| crystal | functional | remark | Young's modulus [GPa] |
|---|---|---|---|
| melt-quenched amorphous S0.56Bi0.25Se0.14In0.05 | ML-r2SCAN+rVV10 | a learned potential made the glass | 22.4 |
| melt-quenched amorphous In0.57Ga0.25Ge0.18O1.59 | ML-r2SCAN+rVV10 | a learned potential made the glass | 103 |